Surrogate-model predictions

ML-HSE06 predicts that Al on Hf's site next to P on Hf's site in polar orthorhombic HfO2 (remark: shallow levels aren't counted) has an energy of the 0/-2 transition above the valence band top of 4.4 eV.
ML-estimated HSE06 predicts that one F atom in place of a host Si atom directly beside a single Mn interstitial in diamond cubic Si has an energy lowering upon pairing, F_Si(+1) + Mn_i(+1) → F_Si–Mn_i(+2) of 1.37 eV.
surrogate HSE06 predicts that a nearest-neighbor pair of a tin atom occupying a silicon site and germanium in place of one silicon atom in 3C-SiC has a binding energy with the Fermi level at the conduction band's bottom of -0.1 eV.
surrogate HSE06 predicts that the 1NN complex of a single Ni interstitial with In on the Al sublattice in alpha-Al2O3 in R-3c (remark: shallow levels aren't counted) has a transition level above valence band (0/-1) of 7.23 eV.
ML-estimated HSE06 gives a complex of a Fe interstitial and a Ni interstitial in monoclinic Ga2O3 an association energy for Fe_i(+1) + Ni_i(+2) → Fe_i–Ni_i(+3) of -0.73 eV.
estimated HSE06 gives Lu on Zr's site next to interstitial N in m-ZrO2 a pair binding energy (Lu_Zr(-1) + N_i(+3) → Lu_Zr–N_i(+2)) of 0.97 eV.
ML-predicted HSE06 gives C at a site normally held by O paired with Ca substituting for Si at nearest-neighbour distance in α-quartz SiO2 (remark: shallow levels aren't counted) a position of the +1/0 level above the VBM of 3.9 eV.
ML-predicted HSE06 predicts that Fe on the Si site paired with Y at a Si site in ZrSiO4 in I41/amd (remark: shallow levels aren't counted) has a transition level for -2/-3 relative to the VBM of 5.31 eV.
estimated HSE06 predicts that Hf on B's site next to O on N's site in bulk hexagonal BN (remark: shallow levels aren't counted) has a transition level above valence band (-1/-2) of 5.32 eV.
ML-predicted HSE06 gives the Ge monovacancy and Te substituting for Ge side by side in germanium a binding energy for E_F pinned at mid-gap of 2.21 eV.
ML-predicted HSE06 gives a N atom occupying an O site next to Na substituting for La in hexagonal La2O3 in P-3m1 (remark: shallow levels aren't counted) a transition level above valence band (+1/0) of 2.16 eV.
surrogate HSE06 predicts that a Zn_Hf substitution next to a H_i interstitial in HfZrO4 in Pc (an ordered alloy) (remark: shallow levels aren't counted) has a +2/+1 thermodynamic level (from VBM) of 0.41 eV.
estimated HSE06 gives F on S's site next to Mg on Mo's site in 2H-MoS2 in P63/mmc (remark: shallow levels aren't counted) a transition level above valence band (0/-1) of 0.21 eV.
ML-predicted HSE06 gives Lu substituting for Si paired with a single F interstitial at nearest-neighbour distance in SiGe, ordered as zinc blende (the real alloy is random) a pair binding energy for a Fermi level at the conduction band's bottom of 0.16 eV.
ML-predicted DFT-HSE06 predicts that the vanadium interstitial paired with Zr on the Al site in w-aluminum nitride has a binding energy of the complex (energy cost of separating the pair) for $\mathrm{Zr_{Al}}^{+}$ + $\mathrm{vanadium_{i}}^{+}$ → ($\mathrm{Zr_{Al}}$–$\mathrm{vanadium_{i}}$)$^{2+}$ of 0.03 eV.
estimated HSE06 predicts that S occupying one C site next to an interstitial Li atom in diamond (C) (remark: shallow levels aren't counted) has a position of the +3/+2 level above the VBM of 0.65 eV.
ML-estimated HSE06 gives the Mg_Si-S_N pair in β-Si3N4 a binding energy of the pair in charge state +2 of 1.6 eV.
surrogate HSE06 gives the nearest-neighbour configuration of Ta occupying one Ga site and Hf substituting for Ga in wurtzite GaN in P63mc a binding energy with pair and constituents neutral of 0.39 eV.